* ScIr₂P₂ in I4/mmm, #139: ML-r2SCAN meta-GGA reflectance (dip in reflectance) 43.6 %
* Zr₇SiGe₄N₁₆ in Pn3̄m, #224: ML-r2SCAN + spin-orbit coupling conduction spin splitting 0.0 meV
* Sr₁₀Ag₂PdAu in P2₁/m, #11: ML-r2SCAN meta-GGA reflectance (550 nm) 65.5 %
* Ba₂Ga₂O₅ in Pbam, #55: ML-PBE0 estimated least direct gap 4.45 eV
* Mg₆Pt₅Ag in R3̄, #148: ML-r2SCAN meta-GGA highest plasma frequency 6.40 eV
* Mg₃HgF₈ in R3̄m, #166: ML-r2SCAN+rVV10 hole mass (in the ab plane) 3.4 m_e
* Ti₂Mn₅Co₆Sb₂Pd in C2, #5: ML-r2SCAN meta-GGA unscreened plasma energy of free electrons 2.24 eV
* Sc₂Ge₅ in Pmmn, #59: ML-r2SCAN meta-GGA interband ε2 (1.5 eV) 28.2
* calcium fluorobromide (CaBrF) in P4/nmm, #129: ML-r2SCAN meta-GGA ionic permittivity 5.4
* Pnma SrNbO₃(100)/R3̄c Ga₂O₃(0001) contact, fit 3: ML-r2SCAN+rVV10 with HSE06 band edges (remark: this method failed a lab check) hole barrier 4.49 eV
* Ca₆Bi₂AsP in P2₁/c, #14, Sn_{Bi} defect: ML-HSE06 hybrid DFT (remark: further charges may be stable) transition level below conduction band (+1/0) 1.20 eV
* TiSb(PO4)3 in R-3, (3-1-21) surface: ML-r2SCAN+U filled surface states above valence top 1.53 eV
* LiCuCaAl₂S₅ in P2₁, #4: ML-r2SCAN meta-GGA density 2.69 g/cm³
* NbRhPtZn in I4̄m2, #119: ML-r2SCAN meta-GGA interband ε2 (5 eV) 10.1
* Zr2Ni12As7 in P-3: ML-r2SCAN meta-GGA reflectance (550 nm) 47.9 %
* HfZr3Nb6Ge8 in P3m1: ML-r2SCAN meta-GGA reflectance (450 nm) 46.9 %
* Cs₂KRhH₆ in Fm3̄m, #225: ML-r2SCAN shifted to the HSE06 gap estimated onset above band gap 0.390 eV
* SrAl₂Ge₂O₈ in C2/c, #15: ML-r2SCAN meta-GGA highest polar longitudinal frequency 992 cm-1
* K₂AlBSe₄ in I4̄, #82: ML-r2SCAN+rVV10 shifted to the HSE06 gap estimated onset above band gap 0.368 eV
* scandium niobate (ScNbO₄) in Pbcn, #60, neutral V_{O} defect: ML-r2SCAN meta-GGA change of the net moment by a vacancy 0.005 μB
* Sc₄Ni₂RhGa in R3̄m, #166: ML-r2SCAN meta-GGA net moment 0.000 μB/atom
* La2Mg7Al3 in P2/m: ML-r2SCAN meta-GGA cohesive energy 2.75 eV/atom
* Al3V4Cr4GaMo3W in Cmcm: ML-r2SCAN meta-GGA mean sound speed 3.87 km/s
* KCaReO₅ in P4/nmm, #129: ML-r2SCANh largest atomic moment 0.58 μB